Estimates, from a fitted model

Table. ML-estimated enthalpy of formation [eV per atom].
BaBrF0.6Cl0.4 = -3.21
KSb4Cl13 = -1.12
cubic MnCu2O4 (space group Fd-3m) = -1.25
Ga6As = -0.09
In3Mn5 = -0.02
tetragonal NdIO (space group P4/nmm) = -2.98
PbS2 = -0.36
BaCd3 = -0.29
Tb3S4 = -2.35
orthorhombic KVO2F2 (space group Cmcm) = -2.71
monoclinic Bi3O4 (space group C2/m) = -1.21
SiIN = -0.83
SrRbF3 = -3.67
SeRu = -0.29
Mg0.95Zn0.05SiN2 = -1.38
orthorhombic Eu2Ho (space group Pnma) = -0.06
TiSi2O6 = -3.16
GaBMo (space group Cmcm) = -0.35
Cu3Ir = 0.04
TbScSe3 = -2.01
Na3AsTe2F6 = -2.11
DySb2 = -0.85
Fe2TiGe = -0.46
cubic Rb2ZrBr6 (space group Fm-3m) = -1.91
In3Co15Ni3Pd = -0.03
Ti4Ge = -0.40
orthorhombic Cl3N (space group Pnma) = 0.08
Mn2Ru = -0.10
SiSe = -0.43
Cs2SeBr6 = -1.08
CsSe = -1.15
Ba2AlTl2Ge2F17 = -3.14